crystal & symmetry & case & method & remark & result \\
\hline
Al3V7As3P3 & P4/nmm & - & ML-r²SCAN & - & B$_0$ 120 GPa \\
Li (110) bonded to Ni$_2$B (101) & - & - & ML-r²SCAN+rVV10 & this method failed a lab check & interface separation energy 2.68 J/m^2 \\
Mo$_2$SiS$_6$(131) surface & Aem2 & - & ML-r²SCAN+rVV10 & - & ionisation energy 5.66 eV \\
La$_3$Se$_2$S & Immm & - & ML-r²SCAN+rVV10 & - & B$_0$ 79 GPa \\
SrZn$_2$(AsO$_4$)$_2$ & P2$_1$/c & point defect Li$_{Zn}$ & ML-r²SCAN with HSE06 band edges & further charges may be stable & acceptor level (0/1−) above E$_v$ 1.78 eV \\
Nb$_3$Au$_2$ deposited on ZnO (0001) & - & - & ML-r²SCAN & - & interface energy E$_{int}$ -0.88 J/m^2 \\
Ca2Al3BO8 & R-3m & - & ML-r²SCAN & - & average electron effective mass 0.47 m_0 \\
YGaTa$_2$O$_8$ (yttrium gallium tantalum oxide) & Cmm2 & (010)-oriented surface & ML-RPBE & - & hydrogen adsorption energy calculated with the RPBE functional 0.64 eV \\
amorphous Ge$_{13}$Se$_{59}$Si$_{28}$ & - & - & ML-r²SCAN+D3 & a learned potential made the glass & formation energy -0.29 eV atom⁻¹ \\
Sn3PdIn3Ga2 & P-62m & - & ML-r²SCAN & - & G 8.2 GPa \\
In3GaSeS3 & P21/m & - & ML-r²SCAN+rVV10 and PBEsol+U & - & total (electronic + ionic) dielectric constant 14.5 \\
Ba$_{0.5}$Sr$_{0.5}$TiO$_3$/SrTi$_{0.25}$Ge$_{0.75}$O$_3$ heterostructure on SrTiO$_3$(001) & - & - & an ML model of a dielectric-dependent hybrid + SOC & this method failed a lab check & barrier height for holes going from the first layer to the second layer 0.20 eV \\
amorphous Mg29Ge24S17Se30 & - & - & ML-r²SCAN+rVV10 & a learned potential made the glass & ρ 3.80 g/cm^3 \\
a-SiO$_2$/a-HfO$_2$ interface with InO_x interlayer & - & - & ML-r²SCAN & a learned potential made the glass; this method failed a lab check; the HfO2 is largely crystalline & ΔV$_T$ -0.168 V \\
LaIr$_4$Sb$_{12}$ (lanthanum iridium antimonide) & Im$\bar{3}$ & - & ML-PBEsol & - & formation enthalpy -0.44 eV atom⁻¹ \\
RuLa on amorphous Al2O3 & - & - & ML-r²SCAN & a learned potential made the glass; this method failed a lab check & eWF 3.31 eV \\